Task: estimate the ML-r2SCAN result for N4 Sb5 Ti6 Zr6 (space group Pmmn).
Answer: shear modulus 64 GPa